1. CuNd₂RbSe₄ (space group Cmcm, #63), absolute temperature 300 K: ML-r2SCAN+rVV10 κ_lat 1.84 W/mK
2. KLi₃FeC₆O₁₂ (space group C2/c, #15), absolute temperature 300 K: ML-r2SCAN+U κ_lat 0.90 W/mK
3. PdO₂ (space group I4̄2d, #122), absolute temperature 300 K: ML-DFT-r2SCAN κ_lat 49 W/mK
4. Fe₁₈Ge₂Te₃S₁₆ (space group I4₁/a, #88), absolute temperature 300 K: ML-DFT-r2SCAN κ_lat 2.84 W/mK
5. CdCu₂SiSe₂O₂ (space group Fmm2, #42), absolute temperature 300 K: ML-DFT-r2SCAN κ_lat 1.64 W/mK
6. Ba₃Sc₂Se₆O₁₈ (space group R3̄c, #167), absolute temperature 300 K: ML-DFT-r2SCAN κ_lat 1.27 W/mK
7. Cu2SnF8 (space group P-1), at 300 K: ML-r2SCAN+rVV10 κ_lat 2.33 W/mK
8. YBaSi₄N₇ (space group P6₃mc, #186), absolute temperature 300 K: ML-DFT-r2SCAN κ_lat 10.6 W/mK
9. Zn₄HgSe₅ (space group I4̄, #82), absolute temperature 300 K: ML-r2SCAN+rVV10 κ_lat 2.75 W/mK
10. Hg3Te2Cl2 (space group R-3m), at 300 K: ML-r2SCAN+rVV10 κ_lat 0.59 W/mK
11. TiCaY₂O₆ (space group P2₁/c, #14), absolute temperature 300 K: ML-DFT-r2SCAN κ_lat 2.75 W/mK
12. V₂CaO₄ (space group Fddd, #70), absolute temperature 300 K: ML-r2SCAN+U κ_lat 9.0 W/mK